Estimates, from a fitted model

Columns: ML-estimated incompressibility [GPa]; ML-estimated melting point T_m [K]; ML-estimated formation energy [eV/atom]
HRb3S is 15.9 821 -0.8
Ba2ErNbO6 (I4/m) is 146 2680 -3.4
Mg0.7Mn0.3Cr2O4 is 198 2374 -2.5
Na2NiSiO4 is 82 1548 -2.3
Mn1.944Be0.486Fe0.47Ca0.12Al1.98Si3O12 is 181 1709 -3.0
CsMnCl4 is 13.5 689 -1.7
CaZn2P2O8 is 62 1390 -2.6
Fe0.9504Cd0.0396O is 156 1588 -1.4
MnP2O7 is 62 1140 -2.2
Sr3Cr2(SiO4)3 is 146 2138 -3.1
Al10HoFe2 is 112 1398 -0.32
Zn0.7Fe0.3Se is 57 1420 -0.70
KAlSb2Te5 is 20.4 798 -0.45
HgS0.33Se0.67 is 57 1028 -0.23
YbInCu2 is 83 1157 -0.32
SnW0.01Ir0.99O4 is 243 1735 -1.4
ordered Ta0.5Nb0.5YO4 is 168 2191 -3.5
SrSm2Eu2O7 is 124 2318 -3.6
Sr0.2Co0.8TeO4 (I4_1/a) is 112 1349 -1.4
HoNd2In6AgS14 is 67 1363 -1.2
SrWS4 is 36.7 1293 -1.1
V0.93Cr0.07 is 170 1974 -0.02
Ca2Y(MnO2)4 is 132 1878 -2.7
Al6FeCl3O18 is 54 954 -1.8
PbI3 is 12.1 619 -0.48
BaGeAs2 (I-42d) is 45.1 1258 -0.68
Si1.2C1.8N4 is 61 994 -0.27
Ti6OSiGa4 is 144 1778 -1.0
MgTa2Pb3O9 is 111 1596 -2.4
In0.539Nb3Te3.99S0.01 is 74 1638 -0.53
BaTi0.96Zr0.04O3 is 122 1875 -3.5
Mn3Ge2O8 is 141 1548 -2.0